Surrogate-model predictions

When orthorhombic KAs(001)/tetragonal Ca4As2O(001) is calculated with ML-r²SCAN+rVV10, the ideal work of separation is 0.5 J/m^2.

When hexagonal Nb2AlC(0001)/tetragonal HgCdTe2(100) [zincblende (110)] is calculated with ML-r²SCAN+rVV10 (remark: this method failed a lab check: work of separation), the ideal work of separation is 2.5 J/m^2.

When cubic RuAl(110)/hexagonal LaSeF(0001) is calculated with ML-r²SCAN+rVV10 (remark: this method failed a lab check: work of separation), the ideal work of separation is 1 J/m^2.

We ran ML-r²SCAN+rVV10 on hexagonal Ti2GaN(10-10)/tetragonal HgCdTe2(112) [zincblende (110)] (remark: this method failed a lab check: work of separation) and found that its ideal work of separation is 1.1 J/m^2.

When TiSi2(111) [Fddd]/hexagonal WC(10-10) is calculated with ML-r²SCAN+rVV10, the ideal work of separation is 2.9 J/m^2.

When orthorhombic Fe3Al2Si4(021)/cubic Ir(110) is calculated with ML-r²SCAN+rVV10, the ideal work of separation is 5.1 J/m^2.

When cubic Cu2O(110)/tetragonal Mg2NF(001) is calculated with ML-r²SCAN+rVV10, the ideal work of separation is 1.8 J/m^2.

We ran ML-r²SCAN+rVV10 on Sc(0001) deposited on BaWO4(101) (scheelite structure) (remark: this method failed a lab check: a work of adhesion's change between two substrates) and found that its ideal work of separation is 1 J/m^2.

When rhombohedral NiS(11-20)/rhombohedral NaScO2(0001) is calculated with ML-r²SCAN+rVV10 (remark: this method failed a lab check: work of separation), the ideal work of separation is 0.8 J/m^2.

We ran ML-r²SCAN+rVV10 on C2/m Pt3Si(11-1) on Fd-3m SrPd2(111) and found that its ideal work of separation is 2.8 J/m^2.

We ran ML-r²SCAN+rVV10 on orthorhombic CrB4(100)/hexagonal Ru(0001) and found that its ideal work of separation is 5 J/m^2.

When trigonal PbSb2O6(10-11)/tetragonal CuGaTe2(110) is calculated with ML-r²SCAN+rVV10, the ideal work of separation is 0.4 J/m^2.

When cubic Fe(100)/cubic V3Sb(111) is calculated with ML-r²SCAN+rVV10, the ideal work of separation is 4.5 J/m^2.

We ran ML-r²SCAN+rVV10 on orthorhombic CrB4(001)/rhombohedral La4Ti3O12(0001) (remark: this method failed a lab check: work of separation) and found that its ideal work of separation is 1.4 J/m^2.

We ran ML-r²SCAN+rVV10 on orthorhombic CuSe2(001)/orthorhombic V2C(010) and found that its ideal work of separation is 3 J/m^2.

When Pm-3m TmAu(110) on R-3m Bi(0001) is calculated with ML-r²SCAN+rVV10, the ideal work of separation is 1.4 J/m^2.

We ran ML-r²SCAN+rVV10 on tetragonal ScVO4(100)/tetragonal HfSiO4(100) and found that its ideal work of separation is 2.1 J/m^2.

When cubic Ni3Si(110)/tetragonal V8N(100) is calculated with ML-r²SCAN+rVV10, the ideal work of separation is 5.5 J/m^2.

We ran ML-r²SCAN+rVV10 on Ca(111) deposited on N-ended Ta2N(−12−11) (ε-Fe2N structure) (remark: this method has passed no lab check, and failed one on pairs that react) and found that its ideal work of separation is 2 J/m^2.

We ran ML-r²SCAN+rVV10 on cubic TbHg(110)/hexagonal Na3Sb(0001) (remark: this method failed a lab check: work of separation) and found that its ideal work of separation is 0.9 J/m^2.

We ran ML-r²SCAN+rVV10 on cubic NiSi2(111)/monoclinic ZnWO4(110) (remark: this method failed a lab check: work of separation) and found that its ideal work of separation is 1.4 J/m^2.

We ran ML-r²SCAN+rVV10 on cubic LaRh2(110)/tetragonal TaP(103) and found that its ideal work of separation is 3.2 J/m^2.

When cubic TbAs(100)/orthorhombic SiSe2(010) is calculated with ML-r²SCAN+rVV10 (remark: this method failed a lab check: work of separation), the ideal work of separation is 0.4 J/m^2.

We ran ML-r²SCAN+rVV10 on hexagonal Ti2InN(0001)/cubic ZnSe(111)B (remark: this method failed a lab check: work of separation) and found that its ideal work of separation is 3.1 J/m^2.

When I4/mmm TiAl3(101) on P63/mmc Cd(0001) is calculated with ML-r²SCAN+rVV10, the ideal work of separation is 1.9 J/m^2.

We ran ML-r²SCAN+rVV10 on rhombohedral LiPb(11-20)/cubic Cr(111) and found that its ideal work of separation is 2.1 J/m^2.

We ran ML-r²SCAN+rVV10 on Ce(001) deposited on TiO2(110) (rutile structure) (remark: this method failed a lab check: a work of adhesion's change between two substrates) and found that its ideal work of separation is 2.8 J/m^2.

When Fm-3m LaH2(111) on Im-3m Mo(111) is calculated with ML-r²SCAN+rVV10, the ideal work of separation is 2.3 J/m^2.

We ran ML-r²SCAN+rVV10 on P63/mmc MgMoN2(10-10) on Cmcm NaAlF4(010) and found that its ideal work of separation is 0.3 J/m^2.

We ran ML-r²SCAN+rVV10 on cubic ZrRu(110)/monoclinic Sc2Si2O7(010) (remark: this method failed a lab check: work of separation) and found that its ideal work of separation is 1.9 J/m^2.

We ran ML-r²SCAN+rVV10 on cubic NdTe(100)/tetragonal ZrS(001) and found that its ideal work of separation is 0.8 J/m^2.

When cubic Ir(110)/orthorhombic Ti2Se(010) is calculated with ML-r²SCAN+rVV10, the ideal work of separation is 5.1 J/m^2.